Approximate values from a learned model for real and hypothetical materials (not first-principles results)

When crystalline TaV on amorphous ZrO2 with 2 O/nm² between them is calculated with ML-r²SCAN (remark: a learned potential made the glass), the work per unit area to separate the interface without relaxation is 3.9 J m⁻².

When cubic K$_{3}$NaTa$_{4}$O$_{12}$(211) surface (No. 229) is calculated with ML-r²SCAN, the surface energy σ is 1.2 J m⁻².

We ran ML-HSE06 on C6H6AgN3O5 (P-1) and found that its predicted band gap is 3.3 eV.

We ran ML-r²SCAN on trigonal TlAlMo$_{2}$O$_{8}$(0001) surface (No. 164) and found that its surface energy σ is 0.2 J m⁻².

When Al$_{x}$Ga$_{1-x}$Sb (x = 0.875)/AlAs$_{1-x}$Sb$_{x}$ (x = 0.6875), coherently strained to (110)-oriented GaSb is calculated with ML-HSE06 + SOC (remark: this method failed a lab check), the valence band discontinuity ΔE$_{v}$ (positive if higher in Al$_{0.875}$Ga$_{0.125}$Sb) is 0.2 eV.

When amorphous Ba71Ni23Y6 is calculated with ML-r²SCAN (remark: a learned potential made the glass), the mass density (ρ) is 4.7 g/cm^3.

When a fluorine substitutional on aluminum (F$_{Al}$) in tetragonal InAlSb$_{2}$ (No. 115) is calculated with ML-r2SCAN+rVV10 with HSE06 band edges (remark: further charges may be stable), the (0/−1) acceptor level above the valence band is 0.5 eV.

We ran ML-HSE06 on Ca2ZnRhO6 (P21/c) and found that its predicted band gap is 1.3 eV.